These calculated values have been blurred a little, so none is exact.

With approximate DFT (r2SCAN), the free energy of solute segregation to grain boundaries for Bi-doped Pt at 600 K is about -0.5 eV.
[approximate DFT (r2SCAN)] The free energy of solute segregation to grain boundaries for Ca-doped Ti at 500 K is -0.25 eV.
The short answer is that the approximate DFT (r2SCAN) free energy of solute segregation to grain boundaries for K-doped Al at 850 K is about -1.8 eV.
At the approximate DFT (r2SCAN) level, the free energy of solute segregation to grain boundaries for Mg-doped Rh at 600 K is about -0.48 eV.
Property: free energy of solute segregation to grain boundaries; system: Hg-doped Pt at 500 K; approximate DFT (r2SCAN) value: about -0.41 eV.
For Pd in Cu at 550 K, we find the approximate DFT (r2SCAN) free energy of solute segregation to grain boundaries to be -0.11 eV.
Applied to W in Pd at 600 K, approximate DFT (r2SCAN) gives the free energy of solute segregation to grain boundaries as about -0.06 eV.
According to approximate DFT (r2SCAN), the free energy of solute segregation to grain boundaries for Y-doped W at 800 K equals about -1.77 eV.
Method: approximate DFT (r2SCAN); property: free energy of solute segregation to grain boundaries; structure: Ni-doped Au at 550 K; value: about -0.08 eV.
